Estimates for ideal, clean interfaces

We ran ML-predicted r²SCAN+rVV10 on an orthorhombic BaCl<sub>2</sub> (001)/cubic K<sub>2</sub>O (111) stack and found that its work of separation is 0.82 J/m².
We ran ML-predicted r²SCAN+rVV10 on Fd-3m LiZn(111) on I-42m Cu2ZnGeS4(001) (remark: this method failed a lab check: work of separation) and found that its work of separation is 1.5 J/m².
We ran ML-predicted r²SCAN+rVV10 on a cubic Li (111)/cubic SrS (100) stack (remark: this method failed a lab check: work of separation) and found that its work of separation is 0.65 J/m².
When a cubic Yb (111)/orthorhombic CuTe (001) stack is calculated with ML-predicted r²SCAN+rVV10, the work of separation is 1.39 J/m².
We ran ML-predicted r²SCAN+rVV10 on a tetragonal MoO<sub>2</sub> (001)/orthorhombic FeAl<sub>6</sub> (111) stack and found that its work of separation is 2.2 J/m².
When I41/a BaMoO4(001) on I-42m Ag2ZnSnS4(001) is calculated with ML-predicted r²SCAN+rVV10, the work of separation is 0.54 J/m².
When a tetragonal YB<sub>4</sub> (110)/orthorhombic Ir<sub>2</sub>Si (001) stack is calculated with ML-predicted r²SCAN+rVV10, the work of separation is 4.11 J/m².
We ran ML-predicted r²SCAN+rVV10 on a cubic Nb (110)/orthorhombic Na<sub>2</sub>PtO<sub>2</sub> (010) stack (remark: this method failed a lab check: work of separation) and found that its work of separation is 1.65 J/m².
We ran ML-predicted r²SCAN+rVV10 on F-43m NiMnSb(111) on R3m MoS2(0001) (remark: this method failed a lab check: work of separation) and found that its work of separation is 1.12 J/m².
When P4/mmm NbIr(101) on P6/mmm YCu5(11-21) is calculated with ML-predicted r²SCAN+rVV10, the work of separation is 3.53 J/m².
When Fm-3m TiN(100) on Immm V3B4(110) is calculated with ML-predicted r²SCAN+rVV10, the work of separation is 3.81 J/m².
When an orthorhombic AgCd<sub>2</sub>GaS<sub>4</sub> (100)/cubic NaF (100) stack is calculated with ML-predicted r²SCAN+rVV10, the work of separation is 0.29 J/m².